Estimated by a model fitted to DFT

1. zinc-blende ZnSe, Co interstitial [+1]: ML-predicted r2SCAN migration barrier 0.41 eV
2. orthorhombic YF3, Sn_int(+2): ML-HSE06 migration barrier 1.41 eV
3. NiSi in Pnma, Hf hopping via vacancies, orthorhombic, on Ni's site, paired with a vacancy of Ni: ML-predicted r2SCAN diffusion barrier 2.35 eV
4. GaP in F-43m, interstitial Pt atom with charge 0, zinc-blende: estimated r2SCAN migration barrier 0.67 eV
5. Ga2O3, interstitially diffusing W, q = +2, β-phase: ML-predicted r2SCAN migration barrier 1.39 eV
6. ZnTe in F-43m, P_int with charge +1, zinc-blende: ML-r2SCAN diffusion barrier 0.56 eV
7. BeO, vacancy-mediated Nb_Be (V_Be partner) carrying total charge -1, wurtzite: ML-estimated r2SCAN activation energy for migration 2.45 eV
8. bixbyite Sc2O3, Nb(Sc) diffusing via V(Sc) [-2]: ML-predicted r2SCAN hopping barrier for long-range diffusion 3.23 eV
9. HfO2, B interstitial with charge -1, monoclinic: ML-r2SCAN diffusion barrier 1.81 eV
10. tetragonal ZrO2, Zn interstitial in charge state +2: ML-estimated r2SCAN migration energy 1.75 eV
11. MgO in Fm-3m, C(i)^+2, rock-salt: ML-predicted r2SCAN energy barrier for diffusion (excluding formation) 2.28 eV
12. calcium fluoride (CaF₂) in Fm3̄m, diffusion of interstitial vanadium, fluorite-type, q = +2: ML-r²SCAN migration barrier 2.34 eV
13. In2O3 in Ia-3, Nb on interstitial sites, q = +5, bixbyite: surrogate r2SCAN migration energy 1.68 eV
14. Si in Fd-3m, vacancy-mediated manganese diffusion, diamond-cubic, on Si's site, paired with a vacancy of Si, charge +1: estimated HSE06 activation energy for migration 1.46 eV
15. AlAs in F-43m, Si on the As site paired with a As vacancy in the +2 charge state, zinc-blende: ML-predicted r2SCAN energy barrier for diffusion (excluding formation) 2.21 eV
16. SiO2 in P3221, interstitially diffusing Br in the +1 charge state, α-quartz: ML-HSE06 migration barrier 0.56 eV